A fitted model's guesses for known or invented materials (not simulated directly):

compound  space group  functional  R(633 nm) [%]
CaAu<sub>3</sub>Si  P4mm, #99  ML-DFT (r2SCAN)  66
BeInSiIr2  Immm  ML-DFT (r2SCAN)  48
Mg<sub>3</sub>Zr<sub>2</sub>Si<sub>3</sub>  P-31m, #162  ML-DFT (r2SCAN)  48
Co3Au4F12  C2/m  ML-DFT (r2SCAN)  15